Crystal & Space group & Case & Theory & Result \\
\hline
ordered In0.125Ga0.875As0.8P0.2 & I-42d & T = 300 K & ML-r²SCAN+rVV10 & lattice thermal conductivity κ_pure of isotopically pure material 21 W m⁻¹ K⁻¹ \\
Sr4Si4Ge3 & P21 & temperature: 300 & ML-r2SCAN & directionally averaged lattice thermal conductivity κ_l at room temperature for a monoisotopic composition (Peierls–Boltzmann equation, r2SCAN) 0.8 W m⁻¹ K⁻¹ \\
Al2SiTe & I-42d & temperature: 300 & ML-r2SCAN & directionally averaged lattice thermal conductivity κ_l at room temperature for a monoisotopic composition (Peierls–Boltzmann equation, r2SCAN) 18 W m⁻¹ K⁻¹ \\
ZnP2Se6 & R3 & at 300 K & ML-r²SCAN+rVV10 & lattice thermal conductivity κ_pure of isotopically pure material 1.1 W m⁻¹ K⁻¹ \\